Surrogate-model predictions

orthorhombic Ga(001)/cubic InTe(100) interface | estimated r2SCAN+rVV10 | separation work: 0.74 J m⁻²
orthorhombic CaNb2O6(010)/monoclinic InTaO4(110) interface | estimated r2SCAN+rVV10 | separation work: 1.19 J m⁻²
tetragonal V8N(100)/cubic LaBi(100) interface | estimated r2SCAN+rVV10 | separation work: 2.27 J m⁻²
cubic NdPt2(100)/cubic BaMoO3(100) interface | estimated r2SCAN+rVV10 | separation work: 3.12 J m⁻²
P63/mmc Ti2AlC(0001) on Fd-3m YPt2(110) | estimated r2SCAN+rVV10 | separation work: 4.32 J m⁻²
orthorhombic NiB(111)/tetragonal TiGa3(001) interface | estimated r2SCAN+rVV10 | separation work: 3.24 J m⁻²
tetragonal HfH2(101)/cubic Ir(111) interface | estimated r2SCAN+rVV10 | separation work: 4.07 J m⁻²
Fd-3m ZrW2(110) on P42/mnm IrO2(101) | estimated r2SCAN+rVV10 | separation work: 5.19 J m⁻²
hexagonal Ti3Al(0001)/cubic ZrIr3(111) interface | estimated r2SCAN+rVV10 | separation work: 5.66 J m⁻²
hexagonal Tc(10-10)/orthorhombic BeO2H2(001) interface | estimated r2SCAN+rVV10 (remark: this method failed a lab check: work of separation) | separation work: 0.83 J m⁻²
Pm-3n Nb3Ge(111) on Cmcm FeAl6(001) | estimated r2SCAN+rVV10 | separation work: 3.87 J m⁻²
cubic Mo(111)/trigonal MgAl2C2(0001) interface | estimated r2SCAN+rVV10 (remark: this method failed a lab check: work of separation) | separation work: 2.52 J m⁻²